# Values estimated by a neural network (not calculations)

When an Au3Cu/Ga2AsSb(001) stack is calculated with ML-r²SCAN, the interfacial energy γ is 0.41 J/m². When a Ti3Pt5/F-terminated diamond(110) stack is calculated with ML-r²SCAN, the interfacial energy γ is -2.89 J/m². We ran ML-r²SCAN on LaPt5 on AlAs(001) and found that its interfacial energy γ is 0.24 J/m². When an Yb/InP(001) stack is calculated with ML-r²SCAN, the interfacial energy γ is -2.75 J/m². We ran ML-r²SCAN on Ta2Ni on Ga2AsP(001) and found that its interfacial energy γ is 0.60 J/m². When an Au2Pb/BAs(110) stack is calculated with ML-r²SCAN, the interfacial energy γ is 1.06 J/m². We ran ML-r²SCAN on a Ca/GaSb(110) stack and found that its interfacial energy γ is -2.90 J/m². When Pt on N-terminated diamond(110) is calculated with ML-r²SCAN, the interfacial energy γ is 5.06 J/m². We ran ML-r²SCAN on an YC2/GaAs(001) stack and found that its interfacial energy γ is -0.28 J/m². When Sn on Cd2SeTe(110) is calculated with ML-r²SCAN, the interfacial energy γ is 0.38 J/m². When a Ca/AlAs(110) stack is calculated with ML-r²SCAN, the interfacial energy γ is -2.27 J/m². We ran ML-r²SCAN on an YPd3/Si(001) stack, with Al segregation and found that its interfacial energy γ is 0.00 J/m². We ran ML-r²SCAN on Ti3Pd5 on Cd2SeTe(001) and found that its interfacial energy γ is 0.35 J/m². We ran ML-r²SCAN on Be5Au on InGaAs2(110) and found that its interfacial energy γ is 0.88 J/m². When an Au2Ga/O-terminated diamond(111) stack is calculated with ML-r²SCAN, the interfacial energy γ is -2.84 J/m². We ran ML-r²SCAN on TaN on BP(001) and found that its interfacial energy γ is -0.58 J/m². When a Ni2In/BeTe(110) stack is calculated with ML-r²SCAN, the interfacial energy γ is 0.41 J/m². We ran ML-r²SCAN on a ZrSi2/InAlAs2(110) stack and found that its interfacial energy γ is 0.56 J/m². We ran ML-r²SCAN on a ZrIr2/InGaAs2(001) stack and found that its interfacial energy γ is 0.76 J/m². We ran ML-r²SCAN on a Ni2Si/AlGaN2(0001) stack and found that its interfacial energy γ is 1.99 J/m². When Ti2AlC on Ga2AsSb(110) is calculated with ML-r²SCAN, the interfacial energy γ is -0.07 J/m². We ran ML-r²SCAN on a TiRh3/c-BN(110) stack and found that its interfacial energy γ is 3.41 J/m². When a ZrAg/AlSb(110) stack is calculated with ML-r²SCAN, the interfacial energy γ is 0.03 J/m². We ran ML-r²SCAN on WB on 6H-SiC(0001) and found that its interfacial energy γ is 2.39 J/m².